Estimated by a model fitted to DFT

{"compound": "β-Si3N4", "system": "Li on Si's site next to Y on Si's site", "method": "ML-predicted HSE06", "reaction energy gain for Li_Si(-3) + Y_Si(-1) → Li_Si–Y_Si(-4) [eV]": -1.43}
{"compound": "wurtzite GaN", "space_group": "P63mc", "system": "complex of one Ga atom in an interstitial position and a single Cl atom replacing N at nearest-neighbour separation", "method": "ML-predicted HSE06", "pair binding energy at total charge 0 [eV]": 0.68}
{"compound": "monoclinic HfO2", "system": "single N interstitial in the first coordination shell of Ba at a site normally held by Hf", "method": "surrogate HSE06", "energy lowering upon pairing, Ba_Hf(-1) + N_i(+2) → Ba_Hf–N_i(+1) [eV]": 1.99}
{"compound": "zinc-blende GaAs", "system": "complex of F on the As site and Mg in place of one Ga atom", "method": "surrogate HSE06", "binding energy (positive if they attract) (F_As(0) + Mg_Ga(-1) → F_As–Mg_Ga(-1)) [eV]": 1.15}
{"compound": "α-quartz SiO2", "system": "Zn on Si's site next to interstitial K", "method": "ML-predicted HSE06", "binding energy for E_F pinned at the conduction band's bottom [eV]": 0.24}
{"compound": "rutile GeO2", "system": "interstitial Na directly beside the H_i defect", "method": "ML-predicted HSE06", "pair binding energy (H_i(+1) + Na_i(+1) + 2 e⁻ → H_i–Na_i(0)) [eV]": 0.08}
{"compound": "rock-salt MgO", "system": "nearest-neighbour pair of Ag occupying one Mg site and the V_O defect", "method": "ML-predicted HSE06", "binding energy at E_F = the valence band's top [eV]": -0.15}
{"compound": "θ-Al2O3", "system": "P_O substitution beside P on the Al site", "method": "ML-HSE06", "association energy for P_Al(+2) + P_O(+1) → P_Al–P_O(+3) [eV]": -0.1}
{"compound": "w-AlN", "system": "Fe substituting for Al and the Hf-on-Al substitution on neighbouring sites", "method": "ML-predicted HSE06", "binding energy at E_F = mid-gap [eV]": 0.27}
{"compound": "HfZrO4", "space_group": "Pc", "system": "Lu_Hf-N_O complex, an ordered alloy", "method": "estimated HSE06", "binding energy (positive if they attract) (Lu_Hf(-1) + N_O(-1) → Lu_Hf–N_O(-2)) [eV]": -0.36}
{"compound": "molybdenite (MoS2)", "space_group": "P63/mmc", "system": "Cu on Mo's site next to Mg on Mo's site", "method": "ML-predicted HSE06", "binding energy (positive if they attract) (between neutral defects) [eV]": 1.1}
{"compound": "germanium", "system": "vacancy left by a missing Ge atom next to a single Na interstitial", "method": "ML-estimated HSE06", "defect-pair binding energy for v_Ge(-3) + Na_i(+1) → v_Ge–Na_i(-2) [eV]": 1.25}